Surrogate-model predictions

## cubic GaP(111)B covered by δ-Ni2Si(100)
ML-r2SCAN+rVV10 results
remark: this method failed a lab check: work of separation
work per unit area to separate the interface into two free surfaces: 2.89 J m-2